Formula; Symmetry; System; Method; Result
Rb2LiGaAs2; Cmce; (0 1 0)-oriented surface; ML-r²SCAN; predicted surface bandgap Eg 1.02 eV
Sr2PtIrSn4; Amm2; -; ML-r²SCAN; spin-orbit-corrected formation energy per atom -0.67 eV atom⁻¹